ML-r2SCANh gives MgGaAl2ZrN5 (R3m, #160) (remark: without LO-TO splitting) a top optical phonon of 811 cm⁻¹.
an ML model of a learned potential gives glassy TiO2-SiO2-La2O3 (37.6 mol% SiO2 and 17.6 mol% La2O3, balance TiO2) a density of 4.4 g/cm³.
ML-r2SCAN+rVV10 predicts that P6/mmm VB2(10-11) with an I-43d Th3Sb4(110) overlayer, fit 2 (remark: this method failed a lab check) has a work of separation of 1.9 J/m².
ML-HSE06 predicts that the (110) surface of SrO (Fm-3m) (from the bulk band edges) has an ionization potential of 4.6 eV.
an ML model of a dielectric-dependent hybrid + spin-orbit coupling gives the Na0.5Ag0.5NbO3/AgNbO3 heterojunction, pseudomorphic on NaTa0.5Nb0.5O3(001) (remark: this method failed a lab check) an electron barrier from the first layer into the second of -0.2 eV.
ML-r2SCAN+rVV10 with HSE06 band edges predicts that C2/m In2Si2O7(010)/Pnma Ca3AsN(100) has a valence offset (film less substrate) of -3.8 eV.
ML-r2SCAN predicts that Mg3Tl2Ge2MoPdO15 (R-3m) (at 300 K) has an isotopically pure lattice thermal conductivity of 5 W/(m K).
ML-r2SCAN with HSE06 band edges predicts that a CoSn2 contact to AlGaN2(000-1) (remark: this method failed a lab check) has an electron barrier of 2.5 eV.
ML-r2SCAN+U predicts that SrMoSbO6 (P-31c) has a mean electron mass of 6 electron masses.
ML-r2SCAN+rVV10 predicts that AgPd4Te8 (Imm2, #44) has a bulk modulus of 63 GPa.
ML-r2SCAN predicts that Sr3Li4Er2Ti2S12 (P-1, #2) has a static permittivity of 25.
ML-r2SCAN gives Ag2TeSe3 (Cc, #9) an electronic permittivity of 11.
ML-r2SCAN+rVV10 gives glassy SiO2-Al2O3-P2O5-TiO2 (19.5 mol% Al2O3, 7.5 mol% TiO2 and 6.3 mol% P2O5, balance SiO2) (remark: a learned potential made the glass) a formation energy of -3.0 eV/atom.
ML-r2SCAN+rVV10 predicts that Sn5GeSe4 (P-3m1, #164) has a plasma frequency of 1.8 eV.
ML-HSE06 predicts that a vanadium-for-Ga substitution in BaSr2GaO4F (I4/mcm, #140) (remark: further charges may be stable) has a transition level above valence band (+1/0) of 3.5 eV.
ML-r2SCAN+U predicts that AlCo6AgIrO14 (C2, #5) has a mean electron mass of 6 electron masses.
ML-r2SCAN predicts that the KScS2 (10-14) surface (R-3m, #166) has an ionization potential of 4.9 eV.
ML-r2SCAN+rVV10 predicts that BaSeF6 (P21/c, #14) has an energy of formation of -2.8 eV per atom.
ML-r2SCAN gives Sr in Ni at 550 K a free energy of segregation to grain boundaries of -2.2 eV.
ML-r2SCAN+rVV10 with HSE06 band edges predicts that R-3m B6O(01-12)/R-3m Ba3Nb2O8(0001) has a valence offset (film less substrate) of 2.9 eV.
ML-r2SCAN+rVV10 with HSE06 band edges gives a Lu-for-Al substitution in Al2GeTe (I-42d, #122) (at the chemical potential limit most favorable to the defect) (remark: further charges may be stable) a formation energy with Fermi level in mid gap of 2.3 eV.
ML-r2SCAN+rVV10 predicts that Sn2TaO6 (Cmmm) has a plasma frequency of 3.1 eV.
ML-r2SCAN predicts that NiCo4Te10 (C2/m, #12) has a plasma frequency of 3.4 eV.
ML-r2SCAN+U gives the (02-21) surface of NaCaFeF6 (P321) (from the bulk band edges) an ionization potential of 8.8 eV.